Estimates for ideal, clean interfaces

Calculations on a film of WC-type ZrTe(112̄0) on orthorhombic CuTe(001) with ML-estimated r2SCAN+rVV10 yield an ideal work of separation (W_sep) of 0.94 J/m^2.
With ML-estimated r2SCAN+rVV10, we obtain for Fm-3m NaBr(100) on Fm-3m CrN(100) an ideal work of separation (W_sep) of 0.46 J/m^2.
With ML-estimated r2SCAN+rVV10, we obtain for a film of orthorhombic Ba₂ZnSb₂(010) on Ruddlesden-Popper Ba₂ZrS₄(001) an ideal work of separation (W_sep) of 0.89 J/m^2.
Calculations on a film of tetragonal Ta₂Se(001) on hexagonal Cd(101̄1) with ML-estimated r2SCAN+rVV10 yield an ideal work of separation (W_sep) of 0.63 J/m^2.
With ML-estimated r2SCAN+rVV10, we obtain for I41/amd Sn(100) on Fd-3m ZrMo2(110) an ideal work of separation (W_sep) of 3.3 J/m^2.
With ML-estimated r2SCAN+rVV10, we obtain for P6/mmm SrPd5(0001) on R-3m La2GeI2(0001) (remark: this method failed a lab check: work of separation) an ideal work of separation (W_sep) of 0.73 J/m^2.
With ML-estimated r2SCAN+rVV10, we obtain for a film of hexagonal VB₂(101̄1) on tetragonal AlInP₂(100) [zincblende (110)] (remark: this method failed a lab check: work of separation) an ideal work of separation (W_sep) of 1.58 J/m^2.
Calculations on a film of hexagonal Be(0001) on rhombohedral RbSmS₂(101̄4) with ML-estimated r2SCAN+rVV10 (remark: this method failed a lab check: work of separation) yield an ideal work of separation (W_sep) of 0.9 J/m^2.
Calculations on a film of hexagonal Pt₂B(0001) on tetragonal TiGa₃(101) with ML-estimated r2SCAN+rVV10 yield an ideal work of separation (W_sep) of 3.56 J/m^2.
With ML-estimated r2SCAN+rVV10, we obtain for a film of cubic LaRh₂(110) on hexagonal Hf₅Ge₃(101̄0) an ideal work of separation (W_sep) of 4.82 J/m^2.
Calculations on a film of monoclinic Nb₂Se₃(101̄) on rhombohedral AgInO₂(011̄2) with ML-estimated r2SCAN+rVV10 (remark: this method failed a lab check: work of separation) yield an ideal work of separation (W_sep) of 0.75 J/m^2.
With ML-estimated r2SCAN+rVV10, we obtain for a film of hexagonal YGa₂(112̄0) on γ-Sr₂GeSe₄(100) (remark: this method failed a lab check: work of separation) an ideal work of separation (W_sep) of 1 J/m^2.